Estimates from a network trained on simulations for possibly hypothetical materials (not calculations):

Task: estimate the ML-r²SCAN+rVV10 result for the tetragonal Nb₃B₂(110)/tetragonal PrSF(001) interface (remark: this method failed a lab check).
Answer: work of separation 2.12 J/m^2

Q: What does ML-r2SCAN meta-GGA give for the VIr₈(112) surface in I4/mmm, tetragonal?
A: The workfunction is 5.09 eV.